C on the N site (C_{N}) in tetragonal ZnCa2N2 [I4/mmm] (in the growth that favours it most) was studied in ML-r2SCAN with HSE06 band edges (remark: further charges may be stable), where its formation energy for EF in the middle of the band gap equals 2.67 eV.
amorphous Hf63Sc37 oxide was studied in ML-r2SCAN+rVV10 (remark: a learned potential made the glass), where its mass density equals 7.66 g/cm3.
the 4H-SiC–Sr2Y2O5 interface was studied in ML-r2SCAN with hybrid band edges (remark: a learned potential made the glass; this method failed a lab check), where its CBM of Sr2Y2O5 relative to 4H-SiC equals -0.39 eV.
Within ML-r2SCAN with HSE06 band edges, Ga vacancy in SrGa2Hf2O8 [P21/c] (remark: further charges may be stable) is found to have a charge-state transition level (0/+1) referenced to the VBM of 1.81 eV.
Within ML-r2SCAN, a (10-12)-oriented hexagonal BeV3Hf2 surface [P63/mmc] is found to have an E_surf of 2.22 J/m2.
Within ML-r2SCAN, Na in Rh at 500 K is found to have a segregation free energy at grain boundaries (ΔF_seg) of -0.77 eV.
Within ML-r2SCAN, the iron–platinum anti-site defect pair in orthorhombic Pt3Fe [Pmmm] (charge: 0) is found to have an antisite pair formation energy (nearby sites) of 0.46 eV.
Within ML-r2SCAN, cubic CuNbZr2 [Fm-3m] is found to have a Drude plasma energy ħΩ_p of 4.52 eV.
Within an ML model of a learned potential, amorphous Se57As22Sb21 is found to have a mass density of 4.74 g/cm3.
Within ML-r2SCAN+rVV10, amorphous B57Ge28As15 (remark: a learned potential made the glass) is found to have a mass density of 4.89 g/cm3.
Sn6B5N3O6F30 [P-1] was studied in ML-r2SCAN and r2SCAN+rVV10, where its low-frequency dielectric constant equals 4.91.
Within ML-HSE06, trigonal RhLaTeO6 [P-31c] is found to have an electronic dielectric constant of 4.13.
trigonal Cu6In3CBr2O7 [P3m1] was studied in ML-r2SCAN, where its incompressibility equals 75 GPa.
monoclinic ScNaK2Cl6 [P21/c] was studied in ML-r2SCAN+rVV10, where its hole effective mass mp* equals 10.2 m_0.
Hg3ZnPdO6 [R-3c] was studied in ML-GW (G₀W₀@r2SCAN), where its predicted bandgap equals 2.50 eV.
Within ML-r2SCAN+rVV10 with HSE06 band edges, Fm-3m Cu(100) on I4/mmm Rb2CaH4(001) (remark: this method failed a lab check) is found to have a Schottky barrier Φn of 0.70 eV.